Values estimated by a neural network for materials that may not exist.

With ML-r²SCAN, we obtain for Cr2LuRbO8 (space group P-3m1) a conduction-band effective mass of 2.15 mₑ.
With ML-r²SCAN, we obtain for ScSrCsO3 (space group Pc) a conduction-band effective mass of 0.55 mₑ.